Surrogate-model predictions (not calculations)

ML-DFT-r2SCAN gives tetragonal Mg2HfCo in P4mm, tetragonal a reflectance (633 nm) of 51.8 %.
ML-DFT-r2SCAN predicts that Au6Ga2Ge in C2/m has a reflectance (633 nm) of 75.4 %.
ML-DFT-r2SCAN gives tetragonal CuSi in P4/mmm, tetragonal a reflectance (633 nm) of 73.6 %.
ML-DFT-r2SCAN gives monoclinic Mo4Ni3Pt2 in C2/m, monoclinic a reflectance (633 nm) of 63.4 %.
ML-r2SCAN+rVV10 gives monoclinic Sb3Se2S2 in C2/m, monoclinic a reflectance (633 nm) of 44.5 %.
ML-DFT-r2SCAN predicts that tetragonal Ca2CuGa7 in P4mm, tetragonal has a reflectance (633 nm) of 59.8 %.
ML-DFT-r2SCAN gives triclinic Ni6AuSn2 in P-1, triclinic a reflectance (633 nm) of 57.4 %.
ML-DFT-r2SCAN predicts that orthorhombic Zr2Ti7N7 in Cmcm, orthorhombic has a reflectance (633 nm) of 61.8 %.
ML-DFT-r2SCAN gives monoclinic ordered ZrGe0.5Si0.5 in P21/m, monoclinic a reflectance (633 nm) of 51.1 %.
ML-DFT-r2SCAN gives Y2Pt4Sn3Sb in P-4m2 a reflectance (633 nm) of 52.2 %.
ML-DFT-r2SCAN gives tetragonal Ti5Zn2Sn in I4/mcm, tetragonal a reflectance (633 nm) of 50.8 %.
ML-DFT-r2SCAN gives orthorhombic Eu7Al12Fe7Si7Au7 in Cmmm, orthorhombic a reflectance (633 nm) of 50.6 %.
ML-DFT-r2SCAN gives tetragonal HfWRu2 in P4/mmm, tetragonal a reflectance (633 nm) of 53.8 %.
ML-DFT-r2SCAN predicts that hexagonal Sc3Mg3RaGe2 in P-62m, hexagonal has a reflectance (633 nm) of 52.0 %.
ML-DFT-r2SCAN predicts that trigonal Mn2In2Ge in P-3m1, trigonal has a reflectance (633 nm) of 56.1 %.
ML-DFT-r2SCAN gives Mn2CoPt in F-43m a reflectance (633 nm) of 53.8 %.
ML-DFT-r2SCAN gives Lu4Mg7Ga3Sb2Rh8 in Imm2 a reflectance (633 nm) of 54.6 %.
ML-DFT-r2SCAN predicts that monoclinic Ac5ZrO6 in C2/m, monoclinic has a reflectance (633 nm) of 60.4 %.
ML-DFT-r2SCAN gives monoclinic Y3Pt2Ge4 in C2/m, monoclinic a reflectance (633 nm) of 49.5 %.
ML-DFT-r2SCAN predicts that orthorhombic Sc8BiTe2P2Se2 in Pmmm, orthorhombic has a reflectance (633 nm) of 33.4 %.
ML-r2SCAN+rVV10 gives tetragonal SrPSb2 in P4/mmm, tetragonal a reflectance (633 nm) of 70.9 %.
ML-DFT-r2SCAN gives tetragonal Sb5Sn2Te2 in I-4m2, tetragonal a reflectance (633 nm) of 71.1 %.
ML-r2SCAN+rVV10 gives orthorhombic La3PtB4 in Immm, orthorhombic a reflectance (633 nm) of 49.2 %.
ML-DFT-r2SCAN gives TiNiRuMn in Pmmm a reflectance (633 nm) of 58.3 %.
ML-r2SCAN+rVV10 predicts that orthorhombic ZrZnBi2 in Pmmn, orthorhombic has a reflectance (633 nm) of 56.3 %.
ML-DFT-r2SCAN predicts that orthorhombic PrNi3Zn6 in Pmmn, orthorhombic has a reflectance (633 nm) of 62.6 %.
ML-DFT-r2SCAN predicts that Y2Fe2GaGe2Si in P1 has a reflectance (633 nm) of 48.5 %.
ML-DFT-r2SCAN predicts that hexagonal SeIn3 in P63/mmc, hexagonal has a reflectance (633 nm) of 66.2 %.
ML-r2SCAN+rVV10 predicts that tetragonal SrCaMn2Co2P4 in P4mm, tetragonal has a reflectance (633 nm) of 45.3 %.
ML-DFT-r2SCAN gives orthorhombic CoPt4Cu2 in Cmmm, orthorhombic a reflectance (633 nm) of 70.1 %.
ML-DFT-r2SCAN predicts that ZrTiPd4 in P63/mmc has a reflectance (633 nm) of 49.3 %.
ML-DFT-r2SCAN predicts that orthorhombic Y2AlAs in Cmcm, orthorhombic has a reflectance (633 nm) of 40.0 %.